Estimates, from a fitted model

For each compound: ML-estimated band gap [electronvolts]; ML-estimated atomic volume [Å³]; ML-estimated bulk modulus K [GPa]; ML-estimated electronic dielectric constant
K2Ba(CO3)2 = 6.0, 15.26, 37.5, 2.5
BaTeS<sub>0.75</sub>Se<sub>1.25</sub> = 1.5, 29.3, 32.8, 7.5
Zn<sub>0.94</sub>Ga<sub>0.06</sub>P<sub>0.05</sub>Se<sub>0.95</sub> = 2.4, 22.7, 64, 6.2
Bi<sub>0.52</sub>Sb<sub>1.48</sub>Te<sub>4</sub>Pb = 0.22, 32.4, 39.9, 38
Tl<sub>2</sub>InAsSe<sub>4</sub> = 1.5, 28.3, 22.5, 9
Sc3Sm2O7 = 5.4, 12.69, 172, 4.2
SrCdSiTe<sub>4</sub> = 1.6, 32.8, 28.7, 7.5
Ba2As3Se5O18 = 4.6, 15.09, 40.4, 3.4
Ag2CdSiS4 = 2.7, 21.9, 61, 5.5
Na3SeBr = 3.2, 26.3, 23.5, 3.3
Na<sub>0.45</sub>Li<sub>2.55</sub>CrO<sub>4</sub> = 1.4, 11.06, 57, 3.5
Ag<sub>2</sub>SiP<sub>2</sub> = 1.2, 18.11, 82, 13
Na<sub>0.3</sub>K<sub>0.7</sub>ScS<sub>2</sub> = 3.1, 22.0, 54, 5.2
Hg4Sb2I3 = 1.5, 33.2, 23.1, 9
Pb<sub>0.95</sub>Bi<sub>0.05</sub>S = 0.42, 26.3, 52, 18
Ba<sub>3</sub>Tl<sub>4</sub>SiPt<sub>2</sub>I<sub>14</sub> = 2.0, 39.7, 16.4, 5.1